Properties predicted by machine learning for known or invented materials

| Formula | Symmetry | Theory | Formation energy from the elements [eV per atom] |
|---|---|---|---|
| cubic LuHf$_2$GaBiRh$_2$ | No. 216 | ML-r²SCAN+rVV10 | -0.73 |
| tetragonal HfTiIr | No. 107 | ML-r²SCAN | -0.71 |
| triclinic Li$_{10}$H$_7$F$_2$CrO$_2$ | No. 2 | ML-r²SCAN+rVV10 | -1.29 |
| CaGa2As2O7 | R32 | ML-r²SCAN | -1.99 |
| monoclinic ordered Mn$_3$Sn$_{0.125}$Si$_{0.875}$O$_4$F$_2$ | No. 8 | ML-r²SCAN+U | -2.60 |
| monoclinic Ge$_{13}$H$_{14}$FNO$_7$S | No. 4 | ML-r²SCAN+rVV10 | -0.62 |
| tetragonal Nb$_4$CrGa$_4$S$_3$O$_{24}$ | No. 102 | ML-r²SCAN+U | -2.22 |
| monoclinic La$_6$SiAs$_2$Te$_3$ | No. 12 | ML-r²SCAN+rVV10 | -1.75 |